Estimated by a model fitted to DFT

crystal & method & work per unit area to separate the interface into two free surfaces [J/m²] \\
\hline
GaSe(0001) (P6$_{3}$/mmc)/rhombohedral MgPSe$_{3}$(0001) & ML-predicted r2SCAN+rVV10 & 0.27 \\